Surrogate-model predictions

surrogate r2SCAN+rVV10 run on NdZn(111) deposited on hexagonal Co(101̄1) finished: W_sep = 3.15 J m-2
surrogate r2SCAN+rVV10 run on GdScO₃(100) deposited on AgI(110) finished: W_sep = 0.46 J m-2